Learned estimates of DFT results for possibly hypothetical materials.

[ML-DFT (r2SCAN)] Ta4Nb4La (space group I4/mmm): ω_p,max = 5.6 eV
[ML-DFT (r2SCAN)] CaAu6Zn6 (space group No. 191): ω_p,max = 5.9 eV
[ML-r2SCAN+rVV10] Cu2InTe3 (space group Imm2): ω_p,max = 3.6 eV
[ML-DFT (r2SCAN)] Mn3Pd7 (space group No. 139): ω_p,max = 4.2 eV